CdZnCa$_{2}$Si$_{2}$ [P4/m, tetragonal]
functional: ML-DFT (r2SCAN)
formation energy: -0.45 eV/atom